| Compound | Space group | Method | Result |
|---|---|---|---|
| MgCu₃B₂ | P4/nmm | ML-DFT-r2SCAN | predicted band gap E_g 0.0 eV |
| ThNi₂Y(101̄2) slab | P6₃/mmc | ML-DFT-r2SCAN | workfunction 3.1 eV |